* Ru4Nb13O44 (space group I-4), (100) surface: ML-r2SCAN surface energy 0.74 J/m2
* YInO3/BaTiO3 heterostructure on a (001) PrScO3 substrate: an ML model of a dielectric-dependent hybrid with spin–orbit coupling (remark: this method failed a lab check) Ec(second layer) - Ec(first layer) -1.50 eV
* tetragonal La2BaO2S2 (space group P42/nmc, tetragonal): ML-r2SCAN elastic shear modulus 30.1 GPa
* bilayer of MgCl2: ML-r2SCAN+rVV10 (remark: this method failed a lab check) work of adhesion (Wad) 0.168 J/m2
* ML PdSe2 supported on TiC (100): ML-r2SCAN+rVV10 Wad (unrelaxed) 0.98 J/m2
* orthorhombic BeGeN2 (space group Cmcm, orthorhombic): ML-r2SCAN static k value 9.5
* a-Si0.36K0.34Na0.3O1.04: ML-r2SCAN+rVV10 (remark: a learned potential made the glass) Young modulus 38.8 GPa
* MgPd (110) [Pm-3m]/BeO (10-10) [P63mc] interface: ML-r2SCAN+rVV10 with HSE06 band edges (remark: this method failed a lab check) n-type SBH 4.86 eV
* SrCaB2O5 (space group P21/c): ML-r2SCAN effective mass of holes 7.3 m_e
* a-Ga0.75Nb0.17Si0.08O1.71: ML-r2SCAN+rVV10 (remark: a learned potential made the glass) formation energy -2.26 eV per atom
* orthorhombic CaAl2O4 (space group Pnma, orthorhombic): ML-r2SCAN and HSE06 optical dielectric constant 3.19
* rhombohedral PbMgF6 (space group R-3, rhombohedral): ML-HSE06 optical dielectric constant 2.22
* tetragonal WSiAs (space group P4/nmm, tetragonal): ML-PBEsol with spin–orbit coupling electron-phonon resistivity at 300 K 31.3 μΩ-cm
* YRh2 in contact with GaN (000-1): ML-r2SCAN interfacial energy 0.97 J/m2
* cubic La6Ga2OY (space group Fm-3m, cubic): ML-r2SCAN+rVV10 plasma frequency ωp 3.47 eV
* tetragonal Cs19Mg3Ag6Se12I19 (space group P4/mbm, tetragonal), temperature: 300: ML-r2SCAN average lattice thermal conductivity κL at 300 K without isotope scattering (Boltzmann transport equation, r2SCAN) 0.246 W/m-K